Estimates, from a fitted model

# ML-estimated energy gap [electron volts]; ML-estimated static dielectric constant; ML-estimated T_m [K]; ML-estimated highest optical mode frequency [cm-1]; ML-estimated bulk modulus [GPa]
AgSrPS4: 3.13 10.7 1117 552 38.5
Zn0.55S0.95Ga0.05As0.45: 2.17 11.7 1041 396 39.3
K1.6Rb0.4ReF6: 3.16 6.7 823 637 29.5
Tl2Zn3S4 (C2/c): 2.47 20.3 1143 348 38.6
CuIn0.9Ga0.1S2: 1.54 10.7 1333 345 68
Cu1.88Ag0.12ZnSnO4: 1.79 9.4 1378 702 128
cubic AlSb0.3As0.7 (F-43m): 1.75 10.8 1633 372 70
H8AuC2S2IN4: 2.75 5.2 475 3366 10.9